amorphous 70GeO2·23TiO2·7HfO2 / ML-r²SCAN+rVV10 (remark: a learned potential made the glass) / E_form: -2.21 eV atom⁻¹